These notes report only estimates from a machine-learned model of what the named methods would give, not calculations or measurements. Some random noise has been added.

We consider the Cu(111)/Fe2P-type Pd2Si(0001) stack with 8.3e14 atoms/cm² of Cl between the layers (remark: this method has passed no lab check, and failed one on pairs that react), for which the ML-r2SCAN+rVV10 separation energy per unit area (after relaxation, impurity kept on the side that minimizes the energy) is about 0.8 J/m².
The predicted relaxed separation energy per unit area for Pb(001) on MnP-type NiSi(011) with H impurities at 7.1e14 cm⁻² where the two meet (remark: not checked against measurements), using ML-r2SCAN, is 0.3 J/m².
Here the relaxed separation work (lower of the values for leaving the impurity on the film or on the substrate) for the Ta(110)-on-Ti-ended 211 MAX-type Ti2AlN(0001) interface carrying 3.9 atoms of Cl per square nanometre (remark: not checked against measurements) is given by ML-r2SCAN as 1.9 J/m2.
The ML-r2SCAN+rVV10 data give the relaxed work of adhesion for the interface between Pt(111) and monoclinic tungsten trioxide-type WO3(010) containing 5.4e14 Cl atoms per square centimetre (remark: this method failed a lab check: a work of adhesion's change between two substrates) as about 0.4 J/m².
If you need the relaxed interfacial work of separation for the interface between Sn(100) and HfGeO4(001) (scheelite structure) containing 0.40 ML of F (remark: not checked against measurements), ML-r2SCAN gives about 0.9 J/m².
As for anti-rutile-type Ti2N(110) coated with Cd(0001), with a sheet density of 1.3e15 H atoms per cm² at the boundary (remark: not checked against measurements), the relaxed work of adhesion with ML-r2SCAN comes out at 0.7 J/m².
Result for Cd(0001) on BaWO4(001) (scheelite structure) with an amount of O equivalent to 0.20 ML where the two meet (remark: not checked against measurements), ML-r2SCAN level, impurity-modified work of separation: 0.37 J/m2.
Question: For the interface between RuAl(110) and SrHfO3(001) (orthorhombic perovskite structure) containing B at an areal density of 4.3 nm^-2 (remark: not checked against measurements), what is the relaxed separation work in ML-r2SCAN? Answer: about 1.73 J/m2.
ML-r2SCAN+rVV10 | Ni(111) bonded to rock salt-type ZrN(110) with H at an areal density of 11.3 nm^-2 in between (remark: this method has passed no lab check, and failed one on pairs that react) | work of separation | about 2.3 J/m2
The ML-r2SCAN+rVV10 data give the work of separation (relaxed, with the impurity staying on whichever surface gives the lower energy) for the interface between Al(001) and rock salt-type HfC(110) containing 0.83 ML of F (remark: this method has passed no lab check, and failed one on pairs that react) as 3.88 J/m².
The relaxed separation work for CuAu(101) in contact with Ru-ended RuSi(111) (caesium chloride structure) across an interface containing 8.8 S atoms per square nanometre (remark: not checked against measurements), according to ML-r2SCAN, is 0.5 J/m².
Method: ML-r2SCAN; property: work of adhesion (energy per area to part the interface into relaxed surfaces, leaving the impurity where the energy is lower); structure: Rh(001) bonded to ScPO4(100) (zircon structure) with 5.3 atoms of S per square nanometre in between (remark: not checked against measurements); value: 0.25 J/m2.
For the relaxed adhesion energy (work per area to split the interface, minimized over which surface keeps the impurity) of the Ag(111)/rock salt-type TiN(001) junction incorporating a sheet density of 1.3e15 O atoms per cm² (remark: this method has passed no lab check, and failed one on pairs that react), ML-r2SCAN+rVV10 yields 1.1 J/m².
The ML-r2SCAN+rVV10 number for the interfacial work of separation of In(101) bonded to NaF(001) (rock salt structure) with 3.5e14 Mg atoms per square centimetre in between (remark: this method failed a lab check: a work of adhesion's change between two substrates) is about 0.5 J/m².
Within ML-r2SCAN, the work of adhesion (energy per area to part the interface into relaxed surfaces, leaving the impurity where the energy is lower) for Pd(001) deposited over 5.6e14 atoms/cm² of N on Al2O3(11-20) (corundum structure) (remark: not checked against measurements) comes to 0.3 J/m².
System: Ni(001) on Ga2O3(010) (β-gallia structure) with 0.86 ML of C trapped beneath the film (remark: this method failed a lab check: a work of adhesion's change between two substrates); functional: ML-r2SCAN+rVV10; interfacial work of separation: 1.69 J/m2.
Note on an interface holding 3.9 atoms/nm² of H between TiN(001) and NaCl(001) (rock salt structure) (remark: this method failed a lab check: a work of adhesion's change between two substrates): relaxed work of adhesion with ML-r2SCAN+rVV10 is 0.4 J/m².
